Estimates, from a fitted model

Columns: ML-estimated band gap [electron volts]; ML-estimated volume per atom [Å³]; ML-estimated tensile modulus [GPa]; ML-estimated highest optical mode frequency [meV]
Ge0.63Sn0.37S is 1.4 22 48 39
Li2Si2Ba3Se8 is 3.0 27 47 61
Ga$_{0.26}$In$_{0.74}$As$_{0.8}$Sb$_{0.2}$ is 0.40 28 73 30
Cs$_2$WI$_{4.41}$Cl$_{1.59}$ is 1.1 39 16 31
HgAg2GeS4 is 1.8 23 46 50
Sr$_4$H$_{19}$Cs$_{19}$Hg$_7$B$_4$O$_{19}$ is 3.1 21 27 280
CuGa$_{0.1}$In$_{0.9}$Se$_2$ is 1.1 24 60 28
Imm2 Zn$_5$In$_4$Te$_4$O$_7$ is 1.7 18.8 70 71
Na$_2$Cd$_3$(SiS$_4$)$_2$ is 3.2 23 41 68
TlH4Br4N is 3.1 21 12 290
KHg2LuTe4 is 1.3 33 29 21
Rb$_2$SH$_{10}$Br$_2$O$_{14}$ is 5.2 12.7 23 310
SnPCl7O is 3.8 28 14 120
P2$_1$/c RbHgSbS$_3$ is 2.2 28 28 44
Li$_2$Al$_2$SiTe$_6$ is 2.1 29 33 54
R3m BiAsTeO$_2$ is 0.8 19.0 72 59